Approximate values: calculated results with some random noise added.

The value we adopt for the approximate HSE06 segregation energy (from the interior of GaSb) of substitutional Mg on the Ga site at the InAs/GaSb(001) interface (sheet concentration of 1.33×10¹⁴ atoms/cm²) is -0.07 eV.
With approximate r²SCAN (Ansatz, on VASP's structure), the shift of the electron barrier for Sb_Si at the a-Ni0.50Si0.50/Si contact (plane 3, site 3, 4 Si neighbours, sample 4) is about -0.7 eV.
Estimated transition level above valence band (+2/0) for the hydrogen interstitial neighboring a nitrogen substitutional on oxygen in ferroelectric orthorhombic HfO2 (approximate PBE0): about 1.71 eV.
Using approximate HSE06, we find that the transition level above valence band (+1/0) for a nitrogen substitutional on oxygen neighboring a lanthanum substitutional on hafnium in zircon-type HfSiO4 (remark: La_Hf–N_O(+1) has rearranged away from the named sites; the host may rearrange around La_Hf–N_O(+1)) is about 1.53 eV.
The value we adopt for the approximate r²SCAN+rVV10 with HSE06 band edges valence offset (film less substrate) of P63/mmc WS2(0001) on Fm-3m GeTe(111) is -1.11 eV.
Within approximate r²SCAN+rVV10 with HSE06 band edges, the electron barrier from the lower sheet into the upper for ZrSeS on MoSe2 comes to -0.97 eV.
System: an indium substitutional on gallium neighboring a carbon substitutional on oxygen in beta-Ga2O3; functional: approximate HSE06; binding energy (positive if they attract) (Fermi level at the conduction band's bottom): about -0.8 eV.
Next is substitutional Sn on Ge or Si sites at the Si0.5Ge0.5/Si(111) interface (sheet concentration of 0.65×10¹⁴ atoms/cm²) (remark: the alloy is an ordered stand-in), where approximate r²SCAN puts the segregation energy (from the interior of Si0.5Ge0.5) at about -0.12 eV.
Applied to an interstitial chlorine atom at the interface of In0.5Ga0.5P grown on (001)-oriented GaAs (sheet concentration of 1.56×10¹⁴ atoms/cm²), approximate HSE06 gives the energy relative to the main interface site (as an interstitial, in the interface) as -0.03 eV.
